Estimated by a model fitted to DFT

compound; functional; remark; work of separation [J/m²]
hexagonal GaN(11-20) on an orthorhombic Na₃AgO₂(001) substrate; estimated r2SCAN+rVV10; -; 1.3
C2/m Pt3Si(11-1) on Fm-3m Ca(100); estimated r2SCAN+rVV10; -; 2.9
Pnnm CuSe2(010) on C2/c SnNb2O6(100); estimated r2SCAN+rVV10; this method failed a lab check: work of separation; 0.3
antifluorite Rh₂P(111) on a hexagonal WN(10-10) substrate; estimated r2SCAN+rVV10; -; 2
hexagonal LaBr₃(10-10) on a tetragonal TeO₂(110) substrate; estimated r2SCAN+rVV10; -; 0.5
cubic InAs(110) on a tetragonal Ba₂ZnN₂(001) substrate; estimated r2SCAN+rVV10; -; 0.7
delafossite PtCoO₂(01-12) on a P-Ti₃AlC(100) substrate; estimated r2SCAN+rVV10; -; 3.6
cubic Ba₂MgWO₆(100) on a cubic AlP(110) substrate; estimated r2SCAN+rVV10; -; 1.2
cubic ZrRh₃(100) on a monoclinic ZrSe₃(001) substrate; estimated r2SCAN+rVV10; this method failed a lab check: work of separation; 2.2
rhombohedral Pt₃Te₄(0001) on an orthorhombic Pd₇Se₄(010) substrate; estimated r2SCAN+rVV10; -; 1.3
tetragonal Co₂B(211) on a cubic Si(110) substrate; estimated r2SCAN+rVV10; this method failed a lab check: work of separation; 3.7
orthorhombic Sr₂Nb₂O₇(010) on an orthorhombic Na₂S₅(110) substrate; estimated r2SCAN+rVV10; -; 0.4
cubic ErSb(100) on a cubic ZnSe₂(100) substrate; estimated r2SCAN+rVV10; this method failed a lab check: work of separation; 1
Pm-3m YZn(110) on Pm-3m RuAl(100); estimated r2SCAN+rVV10; -; 5
tetragonal Zr₂Ni(101) on an orthorhombic Cr₃C₂(001) substrate; estimated r2SCAN+rVV10; -; 4.1
orthorhombic MoP₂(021) on a rhombohedral Y₂C(0001) substrate; estimated r2SCAN+rVV10; -; 2.6
hexagonal Zr(0001) on a bct In(101) substrate; estimated r2SCAN+rVV10; -; 2.8
tetragonal Ta₂B(001) on a NaCl-type NdN(100) substrate; estimated r2SCAN+rVV10; this method failed a lab check: work of separation; 2.8
cubic Ir(111) on a D03 LaMg₃(111) substrate; estimated r2SCAN+rVV10; -; 4.2
hexagonal LaGa₂(10-11) on a monoclinic Ba₂ZnO₃(001) substrate; estimated r2SCAN+rVV10; this method failed a lab check: work of separation; 1.3
β-Ta₂N(0001) on a B2 YbIn(111) substrate; estimated r2SCAN+rVV10; -; 3
Fddd TiSi2(001) on F-43m BeTe(111)B; estimated r2SCAN+rVV10; this method failed a lab check: work of separation; 1.2
face-centered cubic Th(111) on a cubic Cs₂GeF₆(110) substrate; estimated r2SCAN+rVV10; this method failed a lab check: work of separation; 0.6
body-centered cubic Mo(100) on a trigonal HfS₂(0001) substrate; estimated r2SCAN+rVV10; this method failed a lab check: work of separation; 2.2
F-43m CdSe(110) on I4/mmm Rb2CaH4(001); estimated r2SCAN+rVV10; -; 0.4
orthorhombic CaAg(010) on a cubic Li₂AgSb(110) substrate; estimated r2SCAN+rVV10; this method failed a lab check: work of separation; 1.1
3C-Ag(110) on an orthorhombic Sr₂Ge(010) substrate; estimated r2SCAN+rVV10; this method failed a lab check: work of separation; 1.7
α-SrTa₂O₆(100) on a monoclinic LaTaO₄(100) substrate; estimated r2SCAN+rVV10; -; 1.3
cubic ScPt(110) on a hexagonal Hf(0001) substrate; estimated r2SCAN+rVV10; -; 3.4
tetragonal HfH₂(112) on a CsCl-type HoRh(110) substrate; estimated r2SCAN+rVV10; -; 3.2
Mg(0001)/molybdenum disilicide-structured WSi₂(110) interface; estimated r2SCAN+rVV10; this method has passed no lab check, and failed one on pairs that react; 2.1
cubic Nb₃Al₂C(110) on a cubic Mo₃Ge(110) substrate; estimated r2SCAN+rVV10; -; 5.1